Estimated by a model fitted to DFT

surrogate HSE06 run on diamond cubic Si (Fd-3m), P on Si's site next to interstitial vanadium (V, which isn't a vacancy) (remark: shallow levels aren't counted) finished: (+1/0) donor level below the conduction band = 0.32 eV
surrogate HSE06 run on alpha-quartz SiO₂ (P3₂21, no. 154), (Ga_Si–K_Si) defect complex finished: pairing energy (energy released on pairing) for neutral pair from neutral constituents = 2.2 eV
ML-predicted r2SCAN run on TiN, Heᵢ migration finished: migration barrier = 0.7 eV
estimated HSE06 run on zircon-type HfSiO₄, (Zn_Si–Naᵢ) defect complex (remark: shallow levels aren't counted) finished: (+2/+1) double donor level below the conduction band = 7.11 eV
surrogate HSE06 run on GaAs, (Cl_As–Nᵢ) defect complex (remark: shallow levels aren't counted) finished: (+1/-1) transition level below the conduction band = 0.05 eV
ML-HSE06 run on GaN, (Al_Ga–Clᵢ) defect complex finished: pairing energy (energy released on pairing) for E_F = E_v + E_g/2 = 0.26 eV
ML-predicted HSE06 run on alpha-SnO, (P_Sn–Hᵢ) defect complex (remark: shallow levels aren't counted) finished: (+2/0) transition level above the valence band = 0.12 eV
estimated HSE06 run on monoclinic ZrO₂, (Ba_Zr–Mg_Zr) defect complex (remark: shallow levels aren't counted) finished: (-2/-4) transition level below the conduction band = 2.73 eV
estimated HSE06 run on ZrSiO₄ (I4₁/amd, no. 141), (As_O–W_Zr) defect complex finished: pairing energy (energy released on pairing) for (As_O-W_Zr)[-3] from As_O[-1] + W_Zr[-2] = 0.61 eV
ML-HSE06 run on ZnO, (In_Zn–Si_O) defect complex finished: pairing energy (energy released on pairing) for p-type limit, E_F = E_v = -1.36 eV
ML-predicted r2SCAN run on TiC (Fm-3m), Ta migration by the vacancy mechanism, rock-salt, on Ti's site, paired with a vacancy of Ti finished: migration barrier = 5.67 eV
ML-estimated HSE06 run on InGaZnO₄ (P2/m, no. 10), (V_Ga–V_In) defect complex, an ordered alloy (remark: shallow levels aren't counted) finished: (0/-2) transition level above the valence band = 1.48 eV
estimated HSE06 run on beta-SiC, (Cl_C–Coᵢ) defect complex finished: pairing energy (energy released on pairing) for neutral pair from neutral constituents = 0.27 eV
surrogate HSE06 run on diamond-cubic Ge (Fd-3m), O on Ge's site next to interstitial C (remark: shallow levels aren't counted) finished: (+1/0) donor level above the valence band = 0.12 eV
surrogate r2SCAN run on BAs (F-43m), Li migration by the vacancy mechanism, zinc-blende, on B's site, paired with a vacancy of B, charge +1 finished: migration barrier = 3.23 eV
ML-HSE06 run on hexagonal BN, (Ti_B–Zr_B) defect complex finished: pairing energy (energy released on pairing) for (Ti_B-Zr_B)[+1] from Ti_B[0] + Zr_B[+1] = 0.77 eV
surrogate HSE06 run on zinc-blende InP (F-43m), Be on In's site next to I on P's site finished: pairing energy (energy released on pairing) for (Be_In-I_P)[+1] from Be_In[-1] + I_P[+2] = 1.01 eV
ML-predicted HSE06 run on monoclinic HfO₂ (P2₁/c, no. 14), (Ag_Hf–Mg_Hf) defect complex (remark: shallow levels aren't counted) finished: (0/-1) acceptor level above the valence band = 0.84 eV
ML-estimated HSE06 run on cubic Y2O3 (Ia-3), Ca on Y's site next to interstitial Cu finished: pairing energy (energy released on pairing) for (Ca_Y-Cuᵢ)[+1] from Ca_Y[-1] + Cuᵢ[+2] = 0.89 eV
ML-HSE06 run on AlN, (As_N–Be_Al) defect complex finished: pairing energy (energy released on pairing) for p-type limit, E_F = E_v = 3.08 eV
ML-predicted HSE06 run on alpha-Al₂O₃, (S_O–Mnᵢ) defect complex (remark: shallow levels aren't counted) finished: (+5/+4) transition level above the valence band = 0.43 eV
ML-HSE06 run on AlAs, diffusion of Al-site Re via Al vacancies, doubly negative finished: migration barrier = 2.35 eV
ML-estimated HSE06 run on HfZrO₄ (Pc, no. 7), (Ag_Zr–Hᵢ) defect complex, an ordered alloy (remark: shallow levels aren't counted) finished: (0/-1) acceptor level above the valence band = 1.4 eV
ML-predicted HSE06 run on wurtzite BeO (P63mc), vacancy of O next to interstitial Na finished: pairing energy (energy released on pairing) for neutral pair from neutral constituents = 3.06 eV